Predictions of a model fitted to DFT

Within ML-r2SCAN+rVV10 with HSE06 band edges, P21/m Ir4Si5(001) on C2/c Bi2Se3O10(110) (remark: this method failed a lab check) is found to have an electron barrier of 1.29 eV.
Within ML-r2SCAN+rVV10 with HSE06 band edges, Ni2Si(100)/AlInN2(100) [wurtzite (11-20)] (remark: this method failed a lab check) is found to have an electron barrier of 0.72 eV.
I41/amd MoB(001) on C2/c ZnSiO3(100) was studied in ML-r2SCAN+rVV10 with HSE06 band edges (remark: this method failed a lab check), where its electron barrier equals 2.06 eV.
Within ML-r2SCAN+rVV10 with HSE06 band edges, ThSe(100)/perovskite CaSnO3(010) (remark: this method failed a lab check) is found to have an electron barrier of 0.00 eV.